Output of a DFT surrogate for materials that may not exist.

## CaTl2Hg3Se5 (P4_332), fluorine incorporated on the selenium sublattice, growth conditions giving the lowest defect formation energy
ML-r²SCAN with HSE06 band edges results
remark: further charges may be stable
E_form (EF at midgap): 1.03 eV

## ZnInAsS (R3m), indium-on-zinc antisite, growth conditions giving the lowest defect formation energy
ML-r²SCAN with HSE06 band edges results
remark: further charges may be stable
E_form (EF at midgap): 0.01 eV

## CdBeTe2 (Cm), fluorine incorporated on the tellurium sublattice, growth conditions giving the lowest defect formation energy
ML-r²SCAN+rVV10 with HSE06 band edges results
remark: further charges may be stable
E_form (EF at midgap): 1.89 eV

## Mg2Si2As3P (Fmm2), Mg vacancy, in the growth that favours it most
ML-r²SCAN with HSE06 band edges results
remark: further charges may be stable
E_form (EF at midgap): 1.97 eV

## SrAu2S2 (I41/amd), I on S's site, in the growth that favours it most
ML-r²SCAN+rVV10 with HSE06 band edges results
remark: further charges may be stable
E_form (EF at midgap): 2.11 eV

## V4Co5Sb5 (I-4), iron incorporated on the cobalt sublattice, growth conditions giving the lowest defect formation energy
ML-r²SCAN with HSE06 band edges results
remark: further charges may be stable
E_form (EF at midgap): 0.45 eV

## La3YO6 (Ia-3), magnesium incorporated on the lanthanum sublattice, growth conditions giving the lowest defect formation energy
ML-r²SCAN with HSE06 band edges results
remark: further charges may be stable
E_form (EF at midgap): 1.63 eV

## gamma-LiBO2, beryllium incorporated on the boron sublattice, growth conditions giving the lowest defect formation energy
ML-r²SCAN with HSE06 band edges results
remark: further charges may be stable
E_form (EF at midgap): -1.09 eV